Estimates, from a fitted model

Columns: ML-estimated Debye characteristic temperature [K]; ML-estimated enthalpy of formation [eV per atom]; ML-estimated microhardness [GPa]; ML-estimated bulk modulus [GPa]; ML-estimated thermal conductivity [W/(m K)]
NdSi2Ir3 | 377, -0.96, 12.2, 207, 22
Cs4Bi2Au7 (R-3m, rhombohedral) | 105, -0.37, 1.14, 26.2, 8
TaCo2Sn | 326, -0.24, 8.2, 196, 18
GdPtC2 | 345, -0.48, 7.2, 167, 10
Na2Ti2Bi2O | 177, -1.07, 2.34, 47.7, 1.5
NiO6Sr2Tb2 | 381, -3.12, 7.7, 127, 1.9
BeSb | 361, -0.03, 4.90, 71, 15
HfBr4 | 118, -1.58, 0.69, 11.7, 0.9
Mg0.2Mn0.8F2 | 427, -3.14, 2.87, 92, 3.5
Nd0.7Pr0.3 | 156, -0.06, 0.53, 31.2, 9
TmSbPt | 259, -1.27, 5.6, 128, 3.0
Mo0.72Hf0.28 | 367, -0.11, 6.1, 213, 65
ErOs4Se12 | 226, -0.52, 3.80, 77, 1.9
Y3RhSe7S | 256, -1.49, 3.44, 72, 1.4
MnFeSe3 | 234, -0.53, 2.21, 43.4, 2.1
N4AuGa6P6 | 406, -0.35, 9.2, 111, 5.5